Estimates, from a fitted model

The ML-estimated bandgap of Bi₃IO₄ (room temperature) is 2.04 eV.
We take the ML-estimated C44 of In0.48Se0.52 to be 12.4 GPa.
Answer: the room-temperature ML-estimated band gap of LiSiP₆ is 1.91 eV.
pretty sure the ML-estimated lattice parameter c of rhombohedral SbO (R3̄m, rhombohedral) is 18.10 ångströms
Ba2Ta0.01Nb0.99InLa0.036O6.05 is characterized by an ML-estimated static dielectric constant ε(0) of 26.8.
The ML-estimated heat conductivity of CeAlS₃ equals 0.0240 W/(cm K).
It is well established that the ML-estimated Young's modulus of Ta₀.₄Nb₀.₆C₀.₉₉ is 516 gigapascals.
Note that the room-temperature ML-estimated thermal conductivity κ of ScTeCuO is 3.20 W/(m K).